These calculated values have been blurred a little, so none is exact

{"formula": "Y3Al5O12", "sg": "Ia-3d", "case": "Au migration by the interstitial mechanism, garnet, charge +1", "xc": "approximate r²SCAN", "migration barrier for 3D diffusion [eV]": 0.56}
{"formula": "α-quartz SiO2", "sg": "P3221", "case": "Hf_i diffusion, q=+2", "xc": "approximate r²SCAN", "remark": "The lowest form's or the saddle's largest moves, in the smaller cell and then in HSE06, add up to over 0.8 Å, so HSE06's value is less sure; At the highest saddle the closed shell isn't the lowest electronic state", "E_mig along [0 0 1] [eV]": 1.56}